Machine-learning estimates, not calculations

Compound  Method  Ideal work of separation (W_sep) [J m-2]
orthorhombic InI(010) on top of tetragonal MgSb2O6(100)  ML-predicted r2SCAN+rVV10  0.54